Within ML-r2SCAN meta-GGA, Er$_2$WO$_6$ (P4$_2$/mnm) (at a temperature of 300 K) is found to have an isotopically pure κ$_{ph}$ of 8 W/m·K. Li$_2$SrO$_2$ (P$\bar{3}$m1) was studied in ML-HSE06 hybrid DFT, where its ε$_∞$ equals 3.1. Within ML-r2SCAN meta-GGA, the (11$\bar{1}$) face of palladium sulfate (PdSO$_4$) (C2/c) (from the bulk band edges) is found to have an ionization potential (IP) of 7.3 eV. amorphous yttrium oxide on top of gallium arsenide was studied in ML-r2SCAN with hybrid band edges (remark: a learned potential made the glass; this method failed a lab check), where its electron injection barrier equals 1.7 eV.